Machine-learning estimates for materials that may not exist

When the (01-1) surface of C13H18N2O7 [P1] is calculated with ML-r2SCAN meta-GGA, the surface formation energy is 0.1 J/m2.

We ran an ML model of the study of a defect (r²SCAN+rVV10, against HSE06's band edges) on H(i) in SiAs2 [Pbam] (remark: further charges may be stable) and found that its defect formation enthalpy at mid-gap E_F under the growth conditions most favourable to the defect is 1.6 eV.